Estimated by a model fitted to DFT

ML-estimated r2SCAN+rVV10 gives P63/mmc Er(0001) on P63/mmc MoTe2(0001) (remark: this method failed a lab check: work of separation) an interfacial work of separation of 1.8 J m-2.
ML-estimated r2SCAN+rVV10 predicts that I41/amd Sn(110) on P4/mmm TaRu(110) has an interfacial work of separation of 2.9 J m-2.
ML-estimated r2SCAN+rVV10 predicts that P6222 NbSi2(10-10) on Fddd Ag2SO4(011) (remark: this method failed a lab check: work of separation) has an interfacial work of separation of 2.1 J m-2.
ML-estimated r2SCAN+rVV10 predicts that BaAu2O4(112) covered by V3Ge(110) (remark: this method failed a lab check: work of separation) has an interfacial work of separation of 6.1 J m-2.
ML-estimated r2SCAN+rVV10 predicts that P63/m Nb3Te4(10-10) on I-42d SiO2(001) (remark: this method failed a lab check: work of separation) has an interfacial work of separation of 1.3 J m-2.
ML-estimated r2SCAN+rVV10 predicts that CdZnTe2(112) [zincblende (110)] covered by TiRu(100) (remark: this method failed a lab check: work of separation) has an interfacial work of separation of 2.2 J m-2.
ML-estimated r2SCAN+rVV10 predicts that Y2SiO5(10-1) covered by TaTe4(100) (remark: this method failed a lab check: work of separation) has an interfacial work of separation of 0.4 J m-2.
ML-estimated r2SCAN+rVV10 gives ScAuSn(100) covered by MoC(10-10) (remark: this method failed a lab check: work of separation) an interfacial work of separation of 2.5 J m-2.
ML-estimated r2SCAN+rVV10 gives LaSn3(110) covered by YGe3(010) an interfacial work of separation of 1.7 J m-2.
ML-estimated r2SCAN+rVV10 gives TlBr(110) covered by NiAl(110) (remark: this method failed a lab check: work of separation) an interfacial work of separation of 0.6 J m-2.
ML-estimated r2SCAN+rVV10 predicts that W5Si3(101) (W5Si3 type) covered by Ru(0001) (remark: this method has passed no lab check, and failed one on pairs that react) has an interfacial work of separation of 5.4 J m-2.
ML-estimated r2SCAN+rVV10 gives Ti3AlN(110) covered by PdCoO2(01-12) an interfacial work of separation of 4.4 J m-2.
ML-estimated r2SCAN+rVV10 gives CdSiAs2(101) covered by VTc(110) (remark: this method failed a lab check: work of separation) an interfacial work of separation of 2.1 J m-2.
ML-estimated r2SCAN+rVV10 gives TaP(001) covered by VIr3(111) an interfacial work of separation of 5.7 J m-2.
ML-estimated r2SCAN+rVV10 gives ZnWO4(110) covered by Ti3Al(0001) (remark: this method failed a lab check: work of separation) an interfacial work of separation of 3.1 J m-2.
ML-estimated r2SCAN+rVV10 predicts that WSi2(110) (molybdenum disilicide type) covered by Fe(110) (remark: this method has passed no lab check, and failed one on pairs that react) has an interfacial work of separation of 4.6 J m-2.
ML-estimated r2SCAN+rVV10 predicts that W5Si3(101) covered by TmAu(110) has an interfacial work of separation of 3.2 J m-2.